{"formula": "amorphous Co24Ta17N59 (at.%)", "xc": "ML-r2SCAN", "remark": "a learned potential made the glass", "E_form [eV per atom]": -0.40}
{"formula": "amorphous TiO2–Al2O3–HfO2–Ta2O5 (41.3 mol% TiO2, 18.7 mol% Al2O3, 29.7 mol% HfO2, 10.3 mol% Ta2O5)", "xc": "ML-r2SCAN+rVV10", "remark": "a learned potential made the glass", "E_form [eV per atom]": -3.33}